Calculated results with some random noise added

Formula & Space group & System & Theory & Remark & Result \\
\hline
HfO2 & Pca21 & vacancy of O next to a vacancy of O & approximate HSE06 & - & binding energy (positive if they attract) (v_O(-2) + v_O(-2) → v_O–v_O(-4)) 0.31 eV \\
HfZrO$_4$ & #7 & Si dopant on a Hf site neighboring interstitial H, an ordered alloy & approximate HSE06 & some electrons of Si_Hf(-2) may be the host's own & binding energy (positive if they attract) (Fermi level at the conduction band's bottom) 0.57 eV \\
sapphire (Al$_2$O$_3$) & - & Ga dopant on an Al site neighboring interstitial Cu & approximate HSE06 & - & transition level below conduction band (+2/+1) 5.37 eV \\
wurtzite AlN & - & B dopant on an Al site neighboring a Si dopant on an Al site & approximate HSE06 & - & transition level above valence band (+2/+1) 0.3 eV \\
diamond cubic Si & #227 & substitutional N impurity neighboring interstitial C & approximate HSE06 & - & binding energy (positive if they attract) (N_Si(+1) + C_i(0) → N_Si–C_i(+1)) 3.21 eV \\
hexagonal GaN & - & B dopant on a Ga site neighboring a Li dopant on a Ga site & approximate HSE06 & - & binding energy (positive if they attract) (B_Ga(0) + Li_Ga(0) → B_Ga–Li_Ga(0)) 0.49 eV \\
4H-SiC & #186 & Ga dopant on a Si site neighboring a C vacancy & approximate HSE06 & - & binding energy (positive if they attract) (between neutral defects) 3.34 eV \\